P-3m1 Sc2C(0001) on F-43m BeTe(110) was studied in ML-r2SCAN+rVV10 with HSE06 band edges (remark: this method failed a lab check), where its n-type SBH equals 0.93 eV.
the MnAlGe–SiGe(001) interface was studied in ML-r2SCAN with HSE06 band edges (remark: this method failed a lab check), where its n-type SBH equals 0.66 eV.